# Estimates from a network trained on simulations for materials that may not exist (not first-principles results)

With ML-r2SCAN, we obtain for Ti6ZnC4 (#63) an interband part of Im ε(ω) at a photon energy of 0.75 eV of 37.3.

With ML-r2SCAN, we obtain for cobalt diarsenide (CoAs2) (#12) an interband part of Im ε(ω) at a photon energy of 0.75 eV of 8.8.

With ML-r2SCAN, we obtain for Zn3Ga2Au3 (Pm-3m) an interband part of Im ε(ω) at a photon energy of 0.75 eV of 58.

With ML-r2SCAN, we obtain for MoMn2Co3B3 (Pmma) an interband part of Im ε(ω) at a photon energy of 0.75 eV of 43.2.

Calculations on Zr2Co3Ge (P63/mmc) with ML-r2SCAN yield an interband part of Im ε(ω) at a photon energy of 0.75 eV of 55.

Calculations on SrCaHf4Al18 (R3m) with ML-r2SCAN yield an interband part of Im ε(ω) at a photon energy of 0.75 eV of 58.

With ML-r2SCAN, we obtain for Tb5Ga17Ge7Ir7 (R32) an interband part of Im ε(ω) at a photon energy of 0.75 eV of 25.1.

With ML-r2SCAN, we obtain for La3Th9Mg4Ga8 (#15) an interband part of Im ε(ω) at a photon energy of 0.75 eV of 55.

Calculations on MgCa2YPt (#123) with ML-r2SCAN yield an interband part of Im ε(ω) at a photon energy of 0.75 eV of 43.0.

Calculations on HfPtCu (#187) with ML-r2SCAN yield an interband part of Im ε(ω) at a photon energy of 0.75 eV of 32.4.

Calculations on Ca2Rh3Cr (#166) with ML-r2SCAN yield an interband part of Im ε(ω) at a photon energy of 0.75 eV of 57.

Calculations on LaNi2Zn2 (#70) with ML-r2SCAN yield an interband part of Im ε(ω) at a photon energy of 0.75 eV of 51.